Surrogate-model predictions

When Pt(110) covered by HfSi(001) is calculated with ML-predicted r²SCAN+rVV10, the W_sep is 5.03 J m⁻².

We ran ML-predicted r²SCAN+rVV10 on Ce2N2Se(01-11) covered by SiTe2(01-11) (remark: this method failed a lab check: work of separation) and found that its W_sep is 1.16 J m⁻².

When MoSi2(110) covered by VIr3(111) is calculated with ML-predicted r²SCAN+rVV10, the W_sep is 5.03 J m⁻².

We ran ML-predicted r²SCAN+rVV10 on R-3m Ba3As2O8(01-12) on Pnna BiTaO4(010) and found that its W_sep is 0.79 J m⁻².

When hexagonal YSi2(10-11) covered by SrHg(100) is calculated with ML-predicted r²SCAN+rVV10, the W_sep is 1.49 J m⁻².

We ran ML-predicted r²SCAN+rVV10 on LaH2(110) covered by ZrPtGe(100) and found that its W_sep is 2.26 J m⁻².

We ran ML-predicted r²SCAN+rVV10 on SrZnO2(001) covered by InVO4(010) and found that its W_sep is 2.26 J m⁻².

When HfH2(101) covered by PdGe(011) is calculated with ML-predicted r²SCAN+rVV10, the W_sep is 2.18 J m⁻².